Task: estimate the ML-DFT (r2SCAN) result for IrNiCu$_{2}$Al$_{2}$Ti$_{4}$ (P4/mmm, #123).
Answer: K/G 2.07